phosphorene monolayer on a Sn(101) electrode; ML-r²SCAN+rVV10; unrelaxed work of separation 0.45 J/m²